Estimates, from a fitted model

# ML-estimated band gap [electron volts]; ML-estimated bulk modulus [GPa]; ML-estimated thermal conductivity κ [W/m·K]; ML-estimated Debye temperature Θ_D [kelvins]
Zn3Ho2S6, 2.9 65 1.79 288
KTmZnTe3, 1.7 23.5 0.98 162
SeCdAs, 1.1 41.6 1.89 191
YCu0.25Ag0.75TeSe, 1.3 50.0 0.73 205
V0.96Rh0.04O2, 0.66 187 3.39 590
ReH5C5BrFO4, 2.8 12.4 1.67 224
Na3Co3Hg3Bi4Se15, 0.9 37.2 0.55 158
RbBi0.92Sc0.08Se2, 0.9 33.1 0.50 175